Q: What does ML-r²SCAN+U give for ZnHfO3(10-11) surface (R-3) (from the bulk band edges)?
A: The ionization potential (IP) is 7.6 eV.

Q: What does ML-HSE06 give for Zn3As8P4O33(001) surface (P-1) (from the bulk band edges)?
A: The ionization potential (IP) is 9.4 eV.

Q: What does ML-r2SCAN give for the (101) surface of Ca3Al2O6 (P-1) (from the bulk band edges)?
A: The ionization potential (IP) is 5.3 eV.

Q: What does ML-HSE06 give for the (211) surface of CsSH (cesium hydrogen sulfide) (I4/m) (from the bulk band edges)?
A: The ionization potential (IP) is 5.1 eV.

Q: What does ML-r2SCAN give for the (100) surface of Ga2GeB2O8 (P21/c) (from the bulk band edges)?
A: The ionization potential (IP) is 8.8 eV.

Q: What does ML-r2SCAN give for Sc3Ga3OsO12(103) surface (I4/mmm) (from the bulk band edges)?
A: The ionization potential (IP) is 6.0 eV.

Task: estimate the ML-r2SCAN result for La4InSbO8(111) surface (Cmmm) (from the bulk band edges).
Answer: ionization potential (IP) 3.7 eV

Task: estimate the ML-HSE06 result for the (100) surface of ZnV2O6 (zinc metavanadate) (C2/c) (from the bulk band edges).
Answer: ionization potential (IP) 9.9 eV

Q: What does ML-r2SCAN give for BaHgSb2O7(100) surface (P-1) (from the bulk band edges)?
A: The ionization potential (IP) is 5.9 eV.

Task: estimate the ML-r²SCAN+rVV10 result for the (001) surface of Mg3Sc3Al21In3CuS44 (Cc) (from the bulk band edges).
Answer: ionization potential (IP) 5.8 eV

Task: estimate the ML-r²SCAN+rVV10 result for C2H3KN8O2(-111) surface (P-1) (from the bulk band edges).
Answer: ionization potential (IP) 6.1 eV

Task: estimate the ML-HSE06 result for the (100) surface of RaMgH4 (Cmcm) (from the bulk band edges).
Answer: ionization potential (IP) 4.7 eV

Q: What does ML-r²SCAN+rVV10 give for the (011) surface of Rb2AgTaS4 (Fddd) (from the bulk band edges)?
A: The ionization potential (IP) is 4.5 eV.

Task: estimate the ML-HSE06 result for K2(OH)Cl(010) surface (P2_1/m) (from the bulk band edges).
Answer: ionization potential (IP) 5.8 eV

Q: What does ML-r²SCAN+U give for the (112) surface of FeNbO4 (ferric niobate) (Pmmn) (from the bulk band edges)?
A: The ionization potential (IP) is 7.5 eV.

Q: What does ML-r2SCAN give for the (110) surface of LaGaO3 (lanthanum gallium oxide) (Pnma) (from the bulk band edges)?
A: The ionization potential (IP) is 6.4 eV.

Task: estimate the ML-r2SCAN result for the (11-1) surface of AlNbO4 (aluminum orthoniobate) (C2/c) (from the bulk band edges).
Answer: ionization potential (IP) 7.2 eV

Task: estimate the ML-HSE06 result for Pb2Lu2O7(110) surface (Fd-3m) (from the bulk band edges).
Answer: ionization potential (IP) 6.7 eV

Task: estimate the ML-HSE06 result for Dy4Hf3O12(001) surface (P-1) (from the bulk band edges) (remark: 4f levels left out).
Answer: ionization potential (IP) 7.8 eV

Q: What does ML-r²SCAN+U give for SrFe2O(BO3)2(10-14) surface (R32) (from the bulk band edges)?
A: The ionization potential (IP) is 6.9 eV.

Task: estimate the ML-HSE06 result for LiAl7O2N6(10-1) surface (P2/m) (from the bulk band edges).
Answer: ionization potential (IP) 6.0 eV

Task: estimate the ML-HSE06 result for ordered GeTe0.8Se0.2(121) surface (Imm2) (from the bulk band edges).
Answer: ionization potential (IP) 4.5 eV

Q: What does ML-r2SCAN give for Cs6Hf7Zn4O21(10-1) surface (Cm) (from the bulk band edges)?
A: The ionization potential (IP) is 4.6 eV.

Task: estimate the ML-HSE06 result for the (110) surface of Ba2NiPuO6 (Fm-3m) (from the bulk band edges).
Answer: ionization potential (IP) 6.5 eV